Rough figures, taken from calculations and perturbed at random.

For reference, the approximate r2SCAN lowest energy found relative to the nearest pair (charge -3, 3.73 Å apart) for the Ga vacancy neighboring a substitutional P impurity at the N site (VGa–PN) in hexagonal GaN (remark: P_N–v_Ga can rearrange into a lower defect) is about 1.24 eV.
Approximate r2SCAN predicts the segregation energy at the deepest site for Os in Au at 900 K to be 0.0 eV.
This section concerns H interstitial migration in monoclinic HfO2 (P21/c, charge state +1), whose migration barrier (within the (1 0 0) plane) in approximate r2SCAN is about 0.9 eV.
For reference, the approximate HSE06 migration barrier (within the (0 0 1) plane) for Mo interstitial migration in 4H-SiC (P63mc, charge state +1, unpaired electrons: 1) is 3.95 eV.
With approximate r2SCAN+rVV10 with HSE06 band edges, the electron barrier for a cubic Ta(111) contact on rhombohedral B6O(0001) (remark: this method failed a lab check: a barrier's change between two metals on one substrate) is -0.05 eV.
Property: conduction offset (film less substrate); system: tetragonal ZrSiO4(100) grown on tetragonal PbTiO3(100); approximate r2SCAN+rVV10 with HSE06 band edges value: 2.22 eV.
The binding energy (positive if they attract) (between neutral defects) obtained with approximate HSE06 for H in an interstitial position neighboring a substitutional Be impurity at the B site (H(i)–Be(B)) in c-BAs is 1.38 eV.
Approximate r2SCAN with HSE06 band edges predicts the hole barrier for a GaTi electrode on a-SiO2 (remark: a learned potential made the glass; doubtful) to be 5.22 eV.
Property: upper bound on the migration barrier (within the (2 0 -1) plane); system: Mg interstitial migration in θ-Al2O3 (C2/m, charge state +2); approximate r2SCAN value: 0.96 eV.
Within approximate r2SCAN, the top of the highest hop in which the guest moves for F-vacancy-assisted migration of F-site Cl in fluorite-type CaF2 (Fm-3m, charge state +1) comes to about 0.5 eV.
With exchange and correlation described by approximate r2SCAN, the binding energy (positive if they attract) (Mg_Ga(-1) + Mn_Ga(+2) → Mg_Ga–Mn_Ga(+1)) for a substitutional Mn impurity at the Ga site neighboring a substitutional Mg impurity at the Ga site (MnGa–MgGa) in wurtzite GaN (P63mc) is 1.00 eV.
Estimated migration barrier (in all three dimensions) for Ir-vacancy-assisted migration of Ir-site Mo in fcc Ir (Fm-3m) (approximate r2SCAN): 2.5 eV.
In approximate r2SCAN, the segregation energy (from the interior of Si0.75Ge0.25) associated with the Li interstitial at the interface between Si0.75Ge0.25 and the Si(001) substrate (sheet concentration of 1.69×10¹⁴ atoms/cm²) (remark: the alloy is an ordered stand-in) is -0.03 eV.
